{"formula": "amorphous germanium-arsenic-selenium (33 at.% Ge, 10 at.% As and 57 at.% Se)", "xc": "ML-DFT-r2SCAN", "remark": "a learned potential made the glass", "DC dielectric constant": 12}